Machine-learning estimates, not calculations

Compound, Space group, System, Functional, Result
Ge, -, complex of vanadium in an interstitial position and a substitutional antimony impurity, estimated hybrid DFT (HSE06), association energy for Fermi energy at mid-gap (energy cost of separating the pair) -0.12 eV
baddeleyite (ZrO2), -, "extra, interstitial N atom beside a Hf atom occupying a Zr site", surrogate HSE06, fixed-charge binding energy for Hf_Zr(0) + N_i(+1) → Hf_Zr–N_i(+1) 0.01 eV
baddeleyite-type HfO2, -, N interstitial paired with the Y_Hf substitutional defect at nearest-neighbour distance, ML-HSE06, binding energy when E_F lies at the conduction band's bottom -0.35 eV
wurtzite BeO, -, Cl on O's site next to F on O's site, surrogate HSE06, fixed-charge binding energy (q = -2) 2.07 eV
α-Al2O3, -, Re replacing an Al atom paired with a missing O atom, surrogate HSE06, binding energy associated with Re_Al(+1) + v_O(+1) → Re_Al–v_O(+2) 0.71 eV
Si-I, -, Cu on Si's site next to Ga on Si's site, ML-estimated HSE06, association energy for Cu_Si(-1) + Ga_Si(-1) → Cu_Si–Ga_Si(-2) 0.22 eV
tetragonal SrTiO3, -, C_O-N_i complex, ML-HSE06, charge-conserving binding energy for C_O(+4) + N_i(-1) → C_O–N_i(+3) 1.55 eV
"Hf0.5Zr0.5O2 in hafnia's polar orthorhombic form, with Hf and Zr in alternate (001) planes", -, complex of a copper interstitial and a fluorine interstitial, ML-predicted HSE06, binding energy (positive if they attract) (Cu_i(+2) + F_i(0) → Cu_i–F_i(+2)) 0.41 eV
2H-WSe2, -, Ga_Se-Re_W pair, surrogate HSE06, binding energy for all-neutral constituents 1.41 eV
wurtzite GaN, P63mc, substitutional In on the Ga sublattice paired with Ti in place of one Ga atom, ML-HSE06, neutral-state association energy 0.05 eV
bixbyite In2O3, -, Be-on-In substitution and substitutional Se on the O site on neighbouring sites, estimated HSE06, E_B (neutral) 1.53 eV
cubic ZnSe, -, C_Se-N_i pair, ML-estimated HSE06, E_B (neutral) 2.35 eV
beta-Si3N4, P63/m, N on Si's site next to interstitial Cr, ML-predicted HSE06, neutral complex dissociation energy 5.14 eV
cubic diamond (C), -, substitutional Al on the C sublattice paired with a Mn atom at an interstitial site, ML-HSE06, binding energy when E_F lies at the conduction band's bottom 0.77 eV
alpha-quartz SiO2, -, Cu interstitial in the first coordination shell of substitutional Ga on the O site, ML-estimated HSE06, binding energy for Ga_O(+3) + Cu_i(+2) → Ga_O–Cu_i(+5) -2.23 eV
hafnon (HfSiO4), -, Na on Hf's site next to Zr on Hf's site, ML-predicted HSE06, "complex binding energy, Na_Hf(-3) + Zr_Hf(-1) → Na_Hf–Zr_Hf(-4) -0.96 eV"
3C-SiC, -, complex of Bi replacing a Si atom and Sb on the Si site, ML-HSE06, charge-conserving binding energy for Bi_Si(+1) + Sb_Si(+1) → Bi_Si–Sb_Si(+2) -0.56 eV
rutile TiO2, P42/mnm, interstitial Li next to interstitial N, ML-predicted HSE06, energy gain upon Li_i(+1) + N_i(+3) → Li_i–N_i(+4) 0.18 eV
zinc-blende AlAs, F-43m, V_As defect with Mg on the Al sublattice as its nearest neighbour, ML-HSE06, neutral-state association energy 2.49 eV
zinc-blende ZnS, -, F atom occupying a S site next to Ta substituting for Zn, ML-HSE06, pair binding energy (F_S(-1) + Ta_Zn(-1) → F_S–Ta_Zn(-2)) 0.75 eV
monoclinic Ga2O3, -, aluminum substituting for gallium next to substitutional nitrogen on the oxygen sublattice, surrogate HSE06, binding energy for E_F pinned at the host's own trapped hole's level -0.53 eV
zinc-blende CdTe, F-43m, 1NN complex of one In atom in place of a host Cd atom with one N atom in an interstitial position, estimated HSE06, binding energy (positive if they attract) (In_Cd(+1) + N_i(+1) → In_Cd–N_i(+2)) -0.13 eV
wurtzite AlN, -, As_N substitutional defect directly beside the P-on-N substitution, ML-HSE06, "complex binding energy, As_N(+2) + P_N(+1) → As_N–P_N(+3) 0.96 eV"
cubic InP, F-43m, 1NN complex of Be on the In sublattice with Si at a site normally held by P, surrogate HSE06, complex binding energy for total charge +1 0.49 eV
ZB GaAs, -, 1NN complex of a single Te atom replacing As with the Nb-on-Ga substitution, ML-predicted HSE06, binding energy when E_F lies at the conduction band's bottom 0.32 eV
zinc-blende SiGe, -, "complex of Li at a Ge site and an extra, interstitial O atom, an ordered alloy", ML-HSE06, binding energy (positive if they attract) (Fermi level at the conduction band's bottom) 1.01 eV
Cu2O, Pn-3m, Sc-on-Cu substitution paired with the Zn-on-Cu substitution at nearest-neighbour distance, ML-predicted HSE06, complex binding energy with E_F at mid-gap -0.09 eV
Si2N2O, Cmc21, As_N-Sn_Si complex, ML-HSE06, binding energy (positive if they attract) (As_N(+1) + Sn_Si(0) → As_N–Sn_Si(+1)) 0.38 eV
cubic Y2O3, Ia-3, "Na on Y's site next to interstitial vanadium (V, which isn't a vacancy)", surrogate HSE06, binding energy E_b for Na_{Y}′ + vanadium_{i}••• -> (Na_{Y}–vanadium_{i})•• (energy cost of separating the pair) 1.76 eV
wurtzite ZnO, -, one Y atom in place of a host Zn atom with a single Li atom replacing Zn as its nearest neighbour, estimated HSE06, fixed-charge binding energy for Li_Zn(-1) + Y_Zn(+1) → Li_Zn–Y_Zn(0) 0.62 eV
α-quartz GeO2, -, 1NN complex of Ti substituting for Ge with Ga on the Ge sublattice, ML-predicted HSE06, association energy for Ga_Ge(-1) + Ti_Ge(0) → Ga_Ge–Ti_Ge(-1) 0.01 eV
molybdenite (MoS2), P63/mmc, As-on-S substitution next to interstitial Be, ML-estimated HSE06, E_B (neutral) 1.6 eV